Estimates, from a fitted model

Each compound, then its ML-estimated band gap E_g [eV]
Te3P2 | 1.03
YTlSiS4 | 2.91
RbCeS3 | 2.24
Ba2Os2O7 | 0.20
CaW0.5Mo0.5O4 | 4.39
AsBaTe3 | 0.84
Ga1.56Cu0.44S2.7 | 2.47
Ag2.95Cu0.05NbS4 | 2.43
Cu2GeSe2.7S0.3 | 0.99
MnBeN2 | 1.29
Ag6HgSe4 | 0.57
Rb0.8Cs0.2SnPS5 | 2.63
Hg3Te1.96Se0.04Cl2 | 2.60
Dy(InSe2)3 | 1.08
Li2SmCO3F3 | 6.64
Sr0.8Ca0.2Er2O4 | 5.41
Gd(GaS2)3 | 2.80
Cu0.9Ga0.1O | 1.63
Sb2S0.4O2.6 | 2.83
Ba2V2Zn0.9Ni0.1O8 | 2.74
Ti0.25Si0.75F4 | 6.46
SrAgBiSe3 | 0.90
In1.92Ga0.08AlSb3 | 0.76
Eu2C0.8Ga0.2N2Cl2 | 2.56
CaNd2O4 (Pnma) | 5.04
BiOBr0.33Cl0.67 | 2.99
LiBe0.4Zn0.6P | 2.21
ZnAlP0.25As0.75Se | 2.45
Cs4Mg3BaF12 | 9.73
In0.11Sn0.89S | 1.13
Ba2LiAlS4 | 3.87
Sc(AgSe)3 | 0.86